compound  space group  system  functional  result
monoclinic CeAsO4F  #12  -  ML-r²SCAN with spin–orbit coupling  valence spin splitting 0.0 meV
tetragonal ScZr6Pr2C9  #139  (101) slab  ML-r²SCAN  tensile surface stress averaged over directions 0.5 N/m
tetragonal Mg2OSe  #122  -  ML-r²SCAN+U  density 3.3 g/cm³
monoclinic PtCa2Sb  #11  -  ML-r²SCAN+rVV10  states at Fermi level 0.50 per eV per atom
Lu2Au2In  Pm  -  ML-r²SCAN  elastic constant (C44) 51 GPa
K2Ca3Cl8  C2/m  -  ML-r²SCAN shifted to the HSE06 gap with spin–orbit coupling  estimated onset above band gap 0.10 eV
orthorhombic Sn4Rh4Ba3  #71  -  ML-r²SCAN  interband ε2 (5 eV) 4.9
trigonal InAl3Nb6Ti2N4  #156  -  ML-r²SCAN  permittivity at 633 nm (ε2) 21